At the ML-r²SCAN+rVV10 with HSE06 band edges level, a N$_{Te}$ center in monoclinic BiSb$_7$Te$_{12}$ in C2/m (remark: further charges may be stable) shows a (0/-) level relative to the valence band maximum of 0.00 eV.